Neural-network predictions for materials that may not exist (not first-principles results).

crystal	symmetry	functional	specific heat capacity at constant volume cV (T = 298 K) [kJ/(kg K)]
tetragonal Rb4K2CuSi2O8	P4_2/mnm, no. 136	ML-r2SCAN	0.51
orthorhombic BaSiSe2S	Pnma, no. 62	ML-r2SCAN	0.32
rhombohedral BaSnTe3	R-3, no. 148	ML-r2SCAN+rVV10	0.19
triclinic PtMn2(VO4)3	P-1, no. 2	ML-r2SCAN+U	0.50
tetragonal Rb2CaH4	I4/mmm, no. 139	ML-r2SCAN	0.56
triclinic SnAg2VSeS3	P1, no. 1	ML-r2SCAN	0.33
NaDyZnTe3	R-3	ML-r2SCAN+rVV10	0.23
Rb2TeI2Cl4	I4/m	ML-r2SCAN+rVV10	0.31
RbCsBrF3	Pnnm	ML-r2SCAN	0.39
monoclinic Ca2CdTeO6	P2_1/c, no. 14	ML-r2SCAN	0.47
rhombohedral Ca3MgSnTe5	R3m, no. 160	ML-r2SCAN	0.27
monoclinic Ba2PN3	C2/c, no. 15	ML-r2SCAN	0.32